Estimates, from a fitted model

# ML-estimated thermal conductivity k [W/mK]; ML-estimated Debye temperature [kelvins]; ML-estimated formation enthalpy [eV atom⁻¹]
YKSi2O6: 2.98, 488, -3.30
SrGe2S1.5O3.5: 2.08, 356, -1.99
Bi0.97SbAs0.03Se3: 0.54, 167, -0.27
CuTbSb: 7.1, 288, -0.78
CsH5S3: 1.45, 166, -0.48
Y3EuI11: 0.67, 121, -1.64
ScZnK2F7: 1.93, 389, -3.45
Ir12Zr2N7: 17.9, 324, -0.06
SnCoTm: 2.41, 281, -0.55
TbRbTe2: 1.52, 176, -1.59
SrS3H4: 2.21, 268, -0.78
KLa5C2I10 [P21/c]: 0.63, 137, -1.54
Cu0.432K0.018Ag0.5InTe2: 1.45, 172, -0.31
NiNb2S6: 7.2, 299, -0.92
IBr3: 0.76, 111, -0.16
ScNiP: 6.8, 532, -1.26